ML estimates for materials that may not exist (not calculations):

| formula | theory | remark | conduction band offset (barrier for electrons) [eV] |
|---|---|---|---|
| 4H-SiC covered by a-HfO1.71N0.19 | ML-r²SCAN with hybrid band edges | a learned potential made the glass; this method failed a lab check | 0.6 |